# Neural-network predictions for known or invented materials (not first-principles results)

Sr4Bi2ScYO12 (space group P-1); ML-r2SCAN+rVV10; bulk modulus 138 GPa